# Neural-network predictions for real and hypothetical materials (not calculations)

When ordered Cd0.8Hg0.2S in No. 160 is calculated with ML-DFT (r2SCAN), the universal elastic anisotropy index is 0.91. When Ce3Cd2B2O3 in No. 139 is calculated with ML-DFT (r2SCAN), the current spin polarization is -36 %. When Bi6Zn3Lu4O24 in No. 2 is calculated with ML-r2SCAN+U, the total magnetic moment per atom is 0.000 Bohr magnetons per atom. We ran ML-DFT (r2SCAN) on Y6Mg5Zn14 in P4/mmm and found that its 550 nm reflectance is 60.7 %. When a substitutional Au impurity at the Zn site (Au_Zn) in ordered Mg0.8Zn0.2Se in No. 160 is calculated with ML-r2SCAN+rVV10, against HSE06's band edges, the ionization energy of the deepest defect level, measured from the nearer band edge is 1.38 eV. When Fe2Cu2SiO7 in No. 46 is calculated with ML-r2SCAN+U, the maximum magnetic moment on an individual atom is 3.81 Bohr magnetons. When a-P43B25H22Si10 (ρ = 2.388 g/cm³) is calculated with ML-r2SCAN+rVV10 (remark: a learned potential made the glass; the potential biases the coordination), the mean number of nearest neighbours is 4.3. We ran ML-DFT (r2SCAN) on a neutral O vacancy in Bi2O3 in P3121 (O-rich) and found that its formation energy before geometry optimization is 3.53 eV. When Mn10Nb2Al3Zn25 in No. 55 is calculated with ML-DFT (r2SCAN), the interband ε2 at 2 eV is 21.0. When RbNaSn2Br6 in R3 is calculated with ML-r2SCAN+rVV10 shifted to the HSE06 gap, the limiting efficiency of a 0.5-micrometre-thick solar cell based on the direct absorption spectrum is 7.8 %. We ran ML-r2SCAN+rVV10 on Ag2Zn3GeAs4 in No. 121 and found that its total magnetic moment per atom is 0.000 Bohr magnetons per atom. We ran ML-r2SCAN+U on Mn10In5Ni3Hg2O30 in No. 12 and found that its largest on-site spin moment (sphere-integrated) is 3.29 Bohr magnetons.